Estimated by a model fitted to DFT

Compound; Method; Remark; W_sep [J m⁻²]
CrB-type NiB(010)/cubic CoSi(100) stack; estimated r2SCAN+rVV10; -; 2.87
tetragonal ZrH2(112)/tetragonal TaTe4(100) stack; estimated r2SCAN+rVV10; -; 1.38
ζ-Fe2N-type W2C(101)/rhombohedral MoB2(10-11) stack; estimated r2SCAN+rVV10; -; 5.28
α-Co2Si(101)/hexagonal WN(10-10) stack; estimated r2SCAN+rVV10; -; 2.83
Fm-3m CaF2(110) on Pbcn Rh2O3(100); estimated r2SCAN+rVV10; -; 1.19
MgCu2-type HfMo2(100)/eulytine-type Bi4Ge3O12(100) stack; estimated r2SCAN+rVV10; this method failed a lab check: work of separation; 3.53
Zr(0001) on Si-ended La2SiO5(010) (X1 oxyorthosilicate structure); estimated r2SCAN+rVV10; this method failed a lab check: a work of adhesion's change between two substrates; 1.61
hexagonal Zr(10-11)/hexagonal Ru(0001) stack; estimated r2SCAN+rVV10; -; 4.95